Rough figures, taken from calculations and perturbed at random

We ran approximate HSE06 on a nearest-neighbor pair of Hf on the Al site and Ga substituting for Al in α-Al2O3 and found that its reaction energy gain for Ga_Al(0) + Hf_Al(-1) → Ga_Al–Hf_Al(-1) is 2.21 eV.
We ran approximate HSE06 on C occupying one P site paired with the Mg-on-In substitution at nearest-neighbour distance in zinc-blende InP (F-43m) and found that its pair binding energy (C_P(-1) + Mg_In(-1) + h⁺ → C_P–Mg_In(-1)) is -0.11 eV.
We ran approximate HSE06 on the O_N-O_N complex in wurtzite AlN and found that its binding energy (positive if they attract) (O_N(-1) + O_N(+1) → O_N–O_N(0)) is 1.21 eV.
We ran approximate HSE06 on a vacant O site next to a V_O vacancy in monoclinic HfO2 and found that its binding energy of the complex formed via v_O(0) + v_O(+1) → v_O–v_O(+1) is 0.21 eV.
When Fe on Ga's site next to a vacancy of Ga in wurtzite GaN (P63mc) is calculated with approximate HSE06, the binding energy (positive if they attract) (between neutral defects) is 0.8 eV.
When Ca on Zr's site next to Ga on Zr's site in m-ZrO2 is calculated with approximate HSE06 (remark: the host may rearrange around Ca_Zr–Ga_Zr(0); the host may rearrange around Ca_Zr(0)), the binding energy (positive if they attract) (between neutral defects) is 0.97 eV.
We ran approximate HSE06 on Ca on La's site next to Hf on Al's site in rhombohedral LaAlO3 and found that its binding energy (positive if they attract) (Fermi level at the conduction band's bottom) is 0.21 eV.
We ran approximate HSE06 on the 1NN complex of an empty Mg lattice site with Ti on the Mg sublattice in MgO (Fm-3m) and found that its binding energy (attraction positive) for Ti_Mg(+2) + v_Mg(0) → Ti_Mg–v_Mg(+2) is 0.58 eV.